Machine-learning estimates, not calculations

m-hafnium oxide, sulfur replacing oxygen paired with boron replacing hafnium by ML-estimated HSE06 hybrid DFT (remark: shallow levels aren't counted) => (5+/3+) charge transition level above the VBM 1.14 eV